Machine-learning estimates, not calculations

| formula | functional | remark | ideal work of separation [J m⁻²] |
|---|---|---|---|
| cubic Mo3Si(110) on a rhombohedral GaF3(10-14) substrate | surrogate r²SCAN+rVV10 | this method failed a lab check: work of separation | 1.65 |
| tetragonal WB(001) on a fcc Th(100) substrate | surrogate r²SCAN+rVV10 | - | 3.59 |
| cubic Cu3Au(100) on a HfO2(010) [Pbca] substrate | surrogate r²SCAN+rVV10 | this method failed a lab check: work of separation | 1.62 |
| orthorhombic SrGd2O4(100) on a hexagonal InGaO3(0001) substrate | surrogate r²SCAN+rVV10 | - | 2.11 |
| α-Pt2Si(100) on a cubic SrMg(111) substrate | surrogate r²SCAN+rVV10 | - | 2.84 |
| orthorhombic Cr3C2(100) on an oP10-CrB4(100) substrate | surrogate r²SCAN+rVV10 | - | 6.44 |
| rhombohedral Ni3S2(10-11) on a cubic ZnSe(110) substrate | surrogate r²SCAN+rVV10 | this method failed a lab check: work of separation | 0.45 |
| Sr-terminated SrMoO3(001) covered by Pt(111) | surrogate r²SCAN+rVV10 | this method has passed no lab check, and failed one on pairs that react | 1.99 |
| tetragonal MnO2(110) on an orthorhombic Ba3P4(110) substrate | surrogate r²SCAN+rVV10 | - | 1.53 |
| Pnma Nb2C(201) on P63/mmc Tm(0001) | surrogate r²SCAN+rVV10 | - | 3.7 |
| cubic NiAl(110) on a cubic ScS(100) substrate | surrogate r²SCAN+rVV10 | - | 1.45 |
| kagome CoSn(0001) on a body-centered tetragonal In(101) substrate | surrogate r²SCAN+rVV10 | - | 2.36 |
| cubic YH2(110) on an orthorhombic Pd2B(010) substrate | surrogate r²SCAN+rVV10 | - | 2.42 |
| Zn(0001) on SnO2-ended BaSnO3(001) (cubic perovskite structure) | surrogate r²SCAN+rVV10 | this method failed a lab check: a work of adhesion's change between two substrates | 1.12 |
| F-43m GaAs(110) on P4/nmm LaOCl(001) | surrogate r²SCAN+rVV10 | - | 0.2 |
| cubic BP(110) on a rhombohedral GeSb2Te4(0001) substrate | surrogate r²SCAN+rVV10 | - | 0.33 |